## BiNi2VO6 (R3)
ML-DFT-r2SCAN results
compression modulus: 143 GPa

## (110)-oriented YTiNbO6 surface (C2/m)
ML-DFT-r2SCAN results
ionization potential: 7.28 eV

## SrS(100) [Fm-3m] grown on Ag2BaS2(0001) [P-3m1]
ML-r2SCAN+rVV10 results
remark: this method failed a lab check
interface separation energy: 0.83 J/m^2

## (021)-oriented V2OS3 surface (Cc)
ML-DFT-r2SCAN results
work function: 5.91 eV